Values estimated by a neural network (not calculations):

Crystal & Theory & Remark & Formation energy [eV/atom] \\
\hline
non-crystalline As₄₅Ge₁₆S₃₉ & ML-r²SCAN+rVV10 & a learned potential made the glass & -0.07 \\